orthorhombic Nb2BaO6 in Pbam, vacancy-mediated oxygen self-diffusion, ion charge: -2, path: the easiest / ML-HSE06 on a learned potential's paths / migration barrier 0.55 eV
cubic Rh4PdIrMo21Ta7 in Pm-3n, molybdenum interstitial migration, path: the easiest / ML-r²SCAN on a learned potential's paths / migration barrier 0.62 eV
orthorhombic CdAgAsO4 in Fdd2, arsenic interstitial migration, ion charge: 1, path: the easiest / ML-r²SCAN on a learned potential's paths / migration barrier 0.70 eV
orthorhombic PdPbO2 in Pccm, vacancy-mediated lead self-diffusion, ion charge: 2, path: the easiest / ML-HSE06 on a learned potential's paths / migration barrier 1.57 eV
YLuO3 in Pnma, Y migration by the vacancy mechanism, charge: 3, path: the easiest / ML-r²SCAN on a learned potential's paths / migration barrier 3.03 eV
trigonal Nb4Sr5O15 in P-3m1, vacancy-mediated strontium self-diffusion, ion charge: 2, path: the easiest / ML-HSE06 on a learned potential's paths / migration barrier 0.68 eV
orthorhombic Cu2V2Lu2SiO11 in Pnma, copper interstitial migration, ion charge: 2, path: the easiest / ML-r²SCAN+U on a learned potential's paths / migration barrier 0.26 eV
tetragonal Sb2O3 in P-421c, vacancy-mediated oxygen self-diffusion, ion charge: -2, path: the easiest / ML-r²SCAN on a learned potential's paths / migration barrier 0.53 eV
orthorhombic C5H5ClN4 in Cmce, vacancy-mediated nitrogen self-diffusion, ion charge: 1, path: the easiest / ML-HSE06 on a learned potential's paths / migration barrier 1.00 eV
tetragonal TiCdO3 in P4mm, cadmium interstitial migration, ion charge: 2, path: the easiest / ML-r²SCAN on a learned potential's paths / migration barrier 0.21 eV
AlN in F-43m, N migration by the interstitial mechanism, path: the easiest / ML-r²SCAN+rVV10 on a learned potential's paths / migration barrier 2.03 eV
orthorhombic SnHgLi2Se4 in Pmn21, vacancy-mediated lithium self-diffusion, path: the easiest / ML-r²SCAN+rVV10 on a learned potential's paths / migration barrier 0.61 eV